{"formula": "Hf3CrCu4", "sg": "P2/m", "case": "(001) surface", "xc": "an ML model of the study of adsorption in HSE06 (starting from r2SCAN's structures)", "E_ads(O) from HSE06 [eV]": -2.3}
{"formula": "La5Si3/GaN (000-1)", "xc": "ML-r2SCAN with HSE06 band edges", "remark": "this method failed a lab check", "n-type Schottky barrier [eV]": 1.0}
{"formula": "(P,Ca)Ox-inserted amorphous SiO2/HfO2 (inserted cations: 50% P, 50% Ca)", "xc": "ML-r²SCAN", "remark": "a learned potential made the glass; this method failed a lab check; the HfO2 is largely crystalline", "ΔVT [V]": -0.57}
{"formula": "CaZr0.75Ti0.25O3/K0.5Ag0.5NbO3, strained to PbTiO3 (001)", "xc": "an ML model of a dielectric-dependent hybrid + SOC", "remark": "this method failed a lab check", "hole barrier from the first layer into the second layer [eV]": -0.7}
{"formula": "PbOsO3", "sg": "P-1", "case": "(010) surface", "xc": "ML-r²SCAN", "work function Φ [eV]": 3.6}
{"formula": "FeTaO4 (iron orthotantalate)", "sg": "P-421m", "case": "(110) slab", "xc": "ML-r2SCAN+U", "valence band maximum below the vacuum level [eV]": 7.6}
{"formula": "ZnO (11-20)/Rb2Se (111) heterojunction, fit 2", "xc": "ML-r2SCAN+rVV10 with HSE06 band edges", "hole barrier from the film into the substrate [eV]": -1.4}
{"formula": "Ba6Au5", "sg": "Immm", "case": "neutral vacancy on the Au sublattice, Au-rich", "xc": "ML-r²SCAN", "formation energy [eV]": 1.3}